Task: estimate the ML-r2SCAN+rVV10 with HSE06 band edges result for the NiAl (110)/GeO2 (101) (rutile structure) interface.
Answer: φBn 0.47 eV

Q: What does ML-r2SCAN+rVV10 with HSE06 band edges give for the RuAl (110)/MgO (110) (rock salt type) interface?
A: The φBn is 2.92 eV.

Task: estimate the ML-r2SCAN+rVV10 with HSE06 band edges result for RuAl(110) on BeAl2O4(101) (olivine structure).
Answer: φBn 4.51 eV

Q: What does ML-r2SCAN+rVV10 with HSE06 band edges give for the Cr (110)/CaO (001) (rock salt type) interface?
A: The φBn is 2.04 eV.

Task: estimate the ML-r2SCAN+rVV10 with HSE06 band edges result for the Cr (110)/ZnGa2O4 (001) (spinel type) interface.
Answer: φBn 0.48 eV

Task: estimate the ML-r2SCAN+rVV10 with HSE06 band edges result for the Na (110)/GeO2 (110) (rutile structure) interface.
Answer: φBn 0.19 eV

Task: estimate the ML-r2SCAN+rVV10 with HSE06 band edges result for the TiN (001)/LiNbO3 (11−20) (lithium niobate type) interface.
Answer: φBn 0.77 eV

Task: estimate the ML-r2SCAN+rVV10 with HSE06 band edges result for the Nb (110)/GeO2 (100) (rutile structure) interface.
Answer: φBn 0.13 eV

Q: What does ML-r2SCAN+rVV10 with HSE06 band edges give for the RuAl (110)/Ga2O3 (0001) (corundum structure) interface?
A: The φBn is 1.34 eV.

Task: estimate the ML-r2SCAN+rVV10 with HSE06 band edges result for the Mo (110)/BaWO4 (101) (scheelite type) interface.
Answer: φBn 1.59 eV

Q: What does ML-r2SCAN+rVV10 with HSE06 band edges give for La(111) on TiO2(001) (anatase structure)?
A: The φBn is -0.02 eV.

Q: What does ML-r2SCAN+rVV10 with HSE06 band edges give for the CoAl (110)/Sr-terminated SrHfO3 (101) (orthorhombic perovskite type) interface?
A: The φBn is 2.28 eV.

Q: What does ML-r2SCAN+rVV10 with HSE06 band edges give for the Ni (111)/LaScO3 (010) (orthorhombic perovskite type) interface?
A: The φBn is 3.24 eV.

Task: estimate the ML-r2SCAN+rVV10 with HSE06 band edges result for the Pt (001)/Y2SiO5 (001) (X2 oxyorthosilicate type) interface.
Answer: φBn 4.09 eV

Q: What does ML-r2SCAN+rVV10 with HSE06 band edges give for Mo(110) on TiO2-ended SrTiO3(001) (cubic perovskite structure)?
A: The φBn is 0.12 eV.

Q: What does ML-r2SCAN+rVV10 with HSE06 band edges give for the Pt3Sn (111)/LaOCl (001) (matlockite type) interface?
A: The φBn is 2.45 eV.

Task: estimate the ML-r2SCAN+rVV10 with HSE06 band edges result for the Na (110)/MgF2 (101) (rutile type) interface.
Answer: φBn 1.58 eV

Task: estimate the ML-r2SCAN+rVV10 with HSE06 band edges result for Ir(111) on KTaO3(110) (cubic perovskite structure).
Answer: φBn 0.14 eV

Task: estimate the ML-r2SCAN+rVV10 with HSE06 band edges result for Os(0001) on K-ended KMgF3(001) (cubic perovskite structure).
Answer: φBn 6.05 eV

Task: estimate the ML-r2SCAN+rVV10 with HSE06 band edges result for the NiAl (110)/ZnTiO3 (0001) (ilmenite type) interface.
Answer: φBn 1.32 eV

Q: What does ML-r2SCAN+rVV10 with HSE06 band edges give for the Au (111)/Sr2TiO4 (001) (K2NiF4 type) interface?
A: The φBn is 2.09 eV.

Task: estimate the ML-r2SCAN+rVV10 with HSE06 band edges result for the Pt3Sn (111)/Si2N2O (110) (sinoite type) interface.
Answer: φBn 4.69 eV

Q: What does ML-r2SCAN+rVV10 with HSE06 band edges give for the Nb (110)/LiYF4 (101) (scheelite type) interface?
A: The φBn is 3.39 eV.

Q: What does ML-r2SCAN+rVV10 with HSE06 band edges give for Ir(001) on NaF(110) (rock salt structure)?
A: The φBn is 3.98 eV.

Task: estimate the ML-r2SCAN+rVV10 with HSE06 band edges result for the Cu (111)/Na2O (111) (antifluorite type) interface.
Answer: φBn 2.56 eV

Q: What does ML-r2SCAN+rVV10 with HSE06 band edges give for the In (101)/BN (0001) (layered boron nitride structure) interface?
A: The φBn is 2.68 eV.

Task: estimate the ML-r2SCAN+rVV10 with HSE06 band edges result for the Mo (110)/SrF2 (111) (fluorite type) interface.
Answer: φBn 2.86 eV

Task: estimate the ML-r2SCAN+rVV10 with HSE06 band edges result for Cu(111) on LiNbO3(11−20) (lithium niobate structure).
Answer: φBn 0.84 eV

Task: estimate the ML-r2SCAN+rVV10 with HSE06 band edges result for the Sn (100)/Sr-terminated SrHfO3 (101) (orthorhombic perovskite type) interface.
Answer: φBn 2.23 eV

Q: What does ML-r2SCAN+rVV10 with HSE06 band edges give for the Be (0001)/ZnAl2O4 (001) (spinel type) interface?
A: The φBn is 2.64 eV.

Task: estimate the ML-r2SCAN+rVV10 with HSE06 band edges result for NiAl(110) on SnO2(101) (rutile structure).
Answer: φBn -0.22 eV

Q: What does ML-r2SCAN+rVV10 with HSE06 band edges give for Re(0001) on BaF2(110) (fluorite structure)?
A: The φBn is 3.41 eV.